lithium cadmium plutonium oxide (Li2CdPuO6) in C2/m, No. 12 by ML-r2SCAN → splitting between the lowest and second-lowest conduction bands 0.34 eV